Surrogate-model predictions

B₆As(011̄2) (R3̄m) covered by BaZnOS(010) (Cmcm)
functional: ML-predicted r²SCAN+rVV10
work per unit area to separate the interface into two free surfaces: 1.01 J/m2

Ni(001) on WO2(111) (tugarinovite structure)
functional: ML-predicted r²SCAN+rVV10
remark: this method has passed no lab check, and failed one on pairs that react
reversible work per unit area to separate the interface into two free surfaces: 2.42 J/m2

SrUO₄(011̄2) (R3̄m) covered by YSi₂(101̄0) (P6/mmm)
functional: ML-predicted r²SCAN+rVV10
remark: this method failed a lab check: work of separation
work per unit area to separate the interface into two free surfaces: 1.19 J/m2

MgIn₂S₄(100) (Fd3̄m) covered by PrHg(100) (Pm3̄m)
functional: ML-predicted r²SCAN+rVV10
remark: this method failed a lab check: work of separation
work per unit area to separate the interface into two free surfaces: 3 J/m2